Surrogate-model predictions

4H-SiC (P6₃mc), F replacing C paired with Ge replacing C (F(C)–Ge(C))
functional: ML-HSE06
association energy (F(C)⁰ + Ge(C)⁰ → (F(C)-Ge(C))⁰, isolated defects minus complex): 1.12 eV

m-HfO₂, Br replacing O paired with the Cu interstitial (Br(O)–Cuᵢ)
functional: ML-predicted HSE06
association energy (Br(O)²⁺ + Cuᵢ²⁺ → (Br(O)-Cuᵢ)⁴⁺, isolated defects minus complex): -0.37 eV

GaN, C replacing Ga paired with W replacing Ga (C(Ga)–W(Ga))
functional: ML-estimated HSE06
association energy (neutral defects, isolated defects minus complex): 1.04 eV

Si, C interstitial paired with the Li interstitial (Cᵢ–Liᵢ)
functional: ML-predicted HSE06
association energy (Cᵢ⁻ + Liᵢ⁺ → (Cᵢ-Liᵢ)⁰, isolated defects minus complex): 1.21 eV

α-quartz SiO2 (P3221), Li on Si's site next to P on O's site
functional: ML-predicted HSE06
association energy (Li(Si)³⁻ + P(O)⁻ → (Li(Si)-P(O))⁴⁻, isolated defects minus complex): -1.38 eV